Estimates from a network trained on simulations for real and hypothetical materials:

Tl4NpO5 (space group I4/m), (310)-oriented surface by ML-r2SCAN+rVV10 → E_vac − E_VBM 4.72 eV
TlHg3S2 (space group C2/m), neutral v_S center, S-rich by ML-r2SCAN+rVV10 → formation energy 1.14 eV
rhombohedral RbSmO2 (0001) grown on tetragonal Pd4S (110), fit 4 by ML-r2SCAN+rVV10 (remark: this method failed a lab check) → work of separation per unit area 0.61 J m-2
amorphous Sb49Y39Ta12 oxide by an ML model of a learned potential → mass per unit volume 5.17 g/cm³
LaInO3/BaSn0.25Ti0.75O3, strained to BaZr0.5Ti0.5O3 (001) by an ML model of a dielectric-dependent hybrid + spin-orbit coupling (remark: this method failed a lab check) → CBM of BaSn0.25Ti0.75O3 relative to LaInO3 -1.50 eV
glassy As63Te22Se15 by ML-r2SCAN+D3 (remark: a learned potential made the glass) → formation energy 0.09 eV per atom
SiGe (110) with a PdSn3 overlayer by ML-DFT-r2SCAN → interfacial energy 0.65 J m-2
MgTi2O2(AsO4)2 (space group P21/c) by ML-r2SCAN0 → static dielectric constant ε0 11.5
KTi6Te4O4 (space group P21/m) by ML-DFT-r2SCAN → B0 43.3 GPa
IrTi4S8 (space group P-3m1), (02-21)-oriented surface by an ML model of the study of adsorption in HSE06+D4 (starting from r2SCAN's structures) → energy change on hydrogen adsorption using the HSE06 hybrid functional with Grimme's D4 dispersion -0.44 eV
In (101) on top of CaTiO3 (100) by ML-r2SCAN+rVV10 with HSE06 band edges → n-type SBH 0.11 eV
Hf(0001) on NiGe(011) (MnP structure) by ML-r2SCAN+rVV10 (remark: this method failed a lab check) → interface separation energy 3.59 J m-2